Fd-3m SrPd2(100) on R-3c Ni3C(11-23) by ML-r2SCAN+rVV10 (remark: this method failed a lab check) => interfacial work of separation 2.89 J/m²
SnMnTaPo6 [Amm2] by ML-r2SCAN+rVV10 (remark: without LO-TO splitting) => highest optical phonon frequency at Γ 202 cm-1
NiAl (110)/Al2O3 (11−20) (corundum type) by ML-r2SCAN+rVV10 with HSE06 band edges => n-type SBH 3.25 eV
PdCu/4H-SiC (0001) Schottky junction by ML-r2SCAN with HSE06 band edges (remark: this method failed a lab check) => n-type SBH 1.57 eV
β-AlIn0.5Ga0.5O3/β-In0.25Ga1.75O3 on β-Ga2O3(−201) by an ML model of a dielectric-dependent hybrid+SOC (remark: this method failed a lab check) => Ec(β-In0.25Ga1.75O3) - Ec(β-AlIn0.5Ga0.5O3) -0.33 eV
Ba0.5Sr0.5TiO3/KTaO3 heterostructure, pseudomorphic on CaTiO3(001) by an ML model of a dielectric-dependent hybrid+SOC (remark: this method failed a lab check) => Ec(KTaO3) - Ec(Ba0.5Sr0.5TiO3) -0.03 eV
Ba2OSe [Cmc21] by ML-r2SCAN+rVV10 => hole mass 1.42 m_0
strontium nickel phosphide SrNiP3 [I4mm], neutral vacancy on the Ni sublattice, Ni-rich growth conditions by ML-r²SCAN => E_form 1.82 eV